Estimates, from a fitted model

For each compound: ML-estimated linear thermal expansion coefficient [10⁻⁶ K⁻¹]; ML-estimated thermal conductivity κ [W/(m K)]
Li1.6Ag0.4RuO3, 14.2, 3.0
VHO2, 13.0, 8
BeSb, 9.9, 15
SnCrIrO6, 5.2, 13
GaCa6P5, 14.4, 2.2
Mo0.95Cu0.05, 6.4, 66
Si0.75Ge7.25O8.1, 12.8, 2.7
YMo5O8 (P21/c), 8.2, 4.2
Cs0.1K0.9I, 41.4, 1.6
Sm2YBr9, 25.4, 0.58
TiMnGa3, 14.9, 15
TeIrO5, 6.8, 9
Cu0.8Zr0.2, 13.6, 24
Ge2Cs, 24.6, 3.5
YAl0.16Ru1.84, 9.0, 11
DyI3O12, 20.9, 2.3